At the ML-DFT-r2SCAN level, orthorhombic strontium titanium oxide SrTi$_{2}$O$_{5}$ (Cmcm, orthorhombic) shows an electron density-of-states effective mass of 2.65 m0.
At the ML-r²SCAN+rVV10 level, C11H12ClN3S2 (P-1) shows an electron density-of-states effective mass of 6.1 m0.
According to ML-r²SCAN+U, orthorhombic LiNiVO(PO$_{4}$)$_{2}$ (Pnma, orthorhombic) has an electron density-of-states effective mass of 10.8 m0.
According to ML-r²SCAN+rVV10, orthorhombic Y$_{3}$Sb$_{11}$Te$_{5}$Se$_{19}$ (Pna2$_{1}$, orthorhombic) has an electron density-of-states effective mass of 0.58 m0.
At the ML-r²SCAN+rVV10 level, monoclinic KLuGeS$_{3}$ (P2$_{1}$/m, monoclinic) shows an electron density-of-states effective mass of 1.20 m0.
At the ML-DFT-r2SCAN level, orthorhombic SnO(SO$_{3}$) (Ima2, orthorhombic) shows an electron density-of-states effective mass of 1.59 m0.
At the ML-r²SCAN+rVV10 level, triclinic ordered Na$_{2}$PSe$_{1.5}$S$_{1.5}$ (P$\bar{1}$, triclinic) shows an electron density-of-states effective mass of 1.35 m0.
At the ML-r²SCAN+U level, monoclinic titanium manganese vanadium oxide TiMnVO$_{6}$ (C2/m, monoclinic) shows an electron density-of-states effective mass of 4.4 m0.
According to ML-r²SCAN+U, monoclinic Na$_{2}$PbV$_{2}$O$_{8}$(OH) (P2$_{1}$/m, monoclinic) has an electron density-of-states effective mass of 4.4 m0.
According to ML-DFT-r2SCAN, neighborite (NaMgF$_{3}$) has an electron density-of-states effective mass of 0.57 m0.
At the ML-r²SCAN+rVV10 level, trigonal barium magnesium bismuth antimonide BaMg$_{2}$BiSb (P3m1, trigonal) shows an electron density-of-states effective mass of 1.29 m0.
According to ML-r²SCAN+rVV10, triclinic PH$_{25}$C$_{13}$N$_{6}$O$_{10}$ (P$\bar{1}$, triclinic) has an electron density-of-states effective mass of 9.6 m0.
According to ML-r²SCAN+U, triclinic magnesium molybdenum oxide Mg$_{7}$Mo$_{6}$O$_{24}$ (P$\bar{1}$, triclinic) has an electron density-of-states effective mass of 11.0 m0.
At the ML-r²SCAN+U level, monoclinic Ru$_{2}$Sb(AsO$_{4}$)$_{3}$ (C2/c, monoclinic) shows an electron density-of-states effective mass of 7.7 m0.
According to ML-r²SCAN+rVV10, Si14H18Br2I2N2 (P212121) has an electron density-of-states effective mass of 2.22 m0.
At the ML-r²SCAN+rVV10 level, monoclinic C$_{14}$H$_{10}$Br$_{2}$CuSr$_{4}$ (P2$_{1}$/c, monoclinic) shows an electron density-of-states effective mass of 4.2 m0.
At the ML-DFT-r2SCAN level, orthorhombic calcium magnesium oxide Ca$_{2}$Mg$_{3}$O$_{5}$ (Cmmm, orthorhombic) shows an electron density-of-states effective mass of 0.43 m0.
At the ML-r²SCAN+U level, cubic strontium nickel hafnium oxide Sr$_{2}$NiHfO$_{6}$ (Fm$\bar{3}$m, cubic) shows an electron density-of-states effective mass of 3.3 m0.
According to ML-r²SCAN+U, orthorhombic potassium mercury fluoride KHgF$_{3}$ (Ima2, orthorhombic) has an electron density-of-states effective mass of 0.55 m0.
According to ML-DFT-r2SCAN, tetragonal silver zirconium sulfide Ag$_{4}$ZrS$_{4}$ (I$\bar{4}$2m, tetragonal) has an electron density-of-states effective mass of 0.38 m0.
At the ML-DFT-r2SCAN level, CaGdTiNbO7 (Imma) shows an electron density-of-states effective mass of 1.63 m0.
At the ML-r²SCAN+U+rVV10 level, monoclinic K$_{6}$VZn$_{6}$Au$_{3}$Br$_{32}$ (C2/m, monoclinic) shows an electron density-of-states effective mass of 6.2 m0.
According to ML-DFT-r2SCAN, monoclinic FrGeH$_{3}$ (P2$_{1}$/m, monoclinic) has an electron density-of-states effective mass of 0.96 m0.
At the ML-r²SCAN+rVV10 level, Cs2PtO2 (Cc) shows an electron density-of-states effective mass of 12.5 m0.